## triclinic LaGeP2 [P-1]
ML-r²SCAN+rVV10 results
estimated energy gap: 0.08 eV